## Zr₂Ni₅Zn (Pbam, No. 55)
ML-r²SCAN results
optical reflectivity R at 450 nm: 58.2 %

## Ca₂NiPd (Amm2, No. 38)
ML-r²SCAN results
optical reflectivity R at 450 nm: 49.0 %

## V₂WRu₅B₂ (I4̄, No. 82)
ML-r²SCAN results
optical reflectivity R at 450 nm: 61.6 %

## Sr₆Ag₅Zn (Cmmm, No. 65)
ML-r²SCAN results
optical reflectivity R at 450 nm: 48.0 %

## Sm2Mn2Zn3Si2Pd12 (C2/m)
ML-r²SCAN results
optical reflectivity R at 450 nm: 52.2 %

## HfAlZn4 (P6/mmm)
ML-r²SCAN results
optical reflectivity R at 450 nm: 54.1 %

## WAlN (Fdd2, No. 43)
ML-r²SCAN results
optical reflectivity R at 450 nm: 44.9 %

## Sc₆SiAs₅ (C2/m, No. 12)
ML-r²SCAN results
optical reflectivity R at 450 nm: 38.8 %